Estimates from a network trained on simulations for known or invented materials.

Calculations on Sc5Rh2Al4 in Pbam with ML-r²SCAN yield an imaginary part of the dielectric constant due to interband transitions at 1.25 eV of 28.
Calculations on Y2CoZnC in P4/mmm with ML-r²SCAN yield an imaginary part of the dielectric constant due to interband transitions at 1.25 eV of 19.
Calculations on rhombohedral AgAu3Zn4 in R-3m with ML-r²SCAN yield an imaginary part of the dielectric constant due to interband transitions at 1.25 eV of 5.3.
Calculations on Mg3NiPt8 in C2/m with ML-r²SCAN yield an imaginary part of the dielectric constant due to interband transitions at 1.25 eV of 41.
Calculations on monoclinic RhAu2Te6 in C2/m with ML-r²SCAN yield an imaginary part of the dielectric constant due to interband transitions at 1.25 eV of 39.
Calculations on monoclinic LaPt2Ga2 in P21/c with ML-r²SCAN yield an imaginary part of the dielectric constant due to interband transitions at 1.25 eV of 29.
With ML-r²SCAN, we obtain for monoclinic Zn8In2Fe in C2/m an imaginary part of the dielectric constant due to interband transitions at 1.25 eV of 53.
Calculations on orthorhombic Sr6Ir5Zn in Immm with ML-r²SCAN yield an imaginary part of the dielectric constant due to interband transitions at 1.25 eV of 29.
With ML-r²SCAN, we obtain for monoclinic LaNbTaN3 in P21/m an imaginary part of the dielectric constant due to interband transitions at 1.25 eV of 15.
With ML-r²SCAN, we obtain for orthorhombic Zr7Ta7Sb3C8 in Pmmn an imaginary part of the dielectric constant due to interband transitions at 1.25 eV of 29.
With ML-r²SCAN, we obtain for Ta3Be2GaC in P3m1 an imaginary part of the dielectric constant due to interband transitions at 1.25 eV of 27.
Calculations on monoclinic Y4Mg3Zn2Pd3Au4 in Pm with ML-r²SCAN yield an imaginary part of the dielectric constant due to interband transitions at 1.25 eV of 26.